Machine-learning estimates for real and hypothetical materials

formula	functional	remark	density [g/cm³]
a-Ga4Ge35Te61	ML-r²SCAN+rVV10	a learned potential made the glass	5.43
a-Sb24Se17Sn33Te26	ML-r²SCAN+rVV10	a learned potential made the glass	5.87
amorphous Si16In9Sn33Te42	ML-r²SCAN+rVV10	a learned potential made the glass	5.45
amorphous La71Ba12Ti11Hf6 oxide	ML-r²SCAN+rVV10	a learned potential made the glass	6.09
amorphous Ti43In16Sb8Se33	ML-r²SCAN+rVV10	a learned potential made the glass	5.39
a-Ag32Ta23Te45	ML-r²SCAN+rVV10	a learned potential made the glass	8.70
Ge29Hf14Nb57 metallic glass	ML-r²SCAN+rVV10	a learned potential made the glass	8.80
a-Hf0.45Ti0.4Zr0.15O2	ML-r²SCAN+rVV10	a learned potential made the glass	6.78
B19Co27Fe40Zr14 metallic glass	ML-DFT (r2SCAN)	a learned potential made the glass	7.48
a-Si0.88Sr0.12O1.88	ML-r²SCAN+rVV10	a learned potential made the glass	2.55
a-Zr0.78Ta0.22O2.11	ML-r²SCAN+rVV10	a learned potential made the glass	6.18
a-Ga31Se12Si29Te28	ML-r²SCAN+rVV10	a learned potential made the glass	4.61
amorphous Si91La9 oxynitride with 59% N	ML-r²SCAN+rVV10	a learned potential made the glass	3.24
a-W0.25B0.75	ML-DFT (r2SCAN)	a learned potential made the glass	10.13
a-Al0.51Si0.49OxNy (N/(N+O) = 0.41)	ML-r²SCAN+rVV10	a learned potential made the glass	2.95
a-As41Sb26Te33	ML-r²SCAN+rVV10	a learned potential made the glass	5.61
a-Ti0.63Hf0.28Al0.09O1.955	ML-r²SCAN+rVV10	a learned potential made the glass	5.58
Fe65P20Zr15 metallic glass	ML-DFT (r2SCAN)	a learned potential made the glass	6.94
a-Ge5S66Se29	ML-r²SCAN+rVV10	a learned potential made the glass	2.76
amorphous Ga79Sb16Ge5 oxide	ML-r²SCAN+rVV10	a learned potential made the glass	5.43
a-Sn0.87Zr0.13O2	ML-r²SCAN+rVV10	a learned potential made the glass	6.40
amorphous Na45Zn27Y20Si8 oxide	ML-r²SCAN+rVV10	a learned potential made the glass	4.01
a-Ti0.58Zr0.42O2	ML-r²SCAN+rVV10	a learned potential made the glass	4.65
B19Fe43Ni32Zr6 metallic glass	ML-DFT (r2SCAN)	a learned potential made the glass	7.68